Rough figures, taken from calculations and perturbed at random

## o-hafnium oxide [Pca2_1], complex formed by Zr on the Hf site and La on the Hf site
approximate hybrid DFT (HSE06) results
remark: the host may rearrange around La_Hf–Zr_Hf(+1); the host may rearrange around La_Hf(+1)
binding energy Eb ((La_Hf-Zr_Hf)^+ from La_Hf^+ + Zr_Hf^0, energy released on pairing): -0.13 eV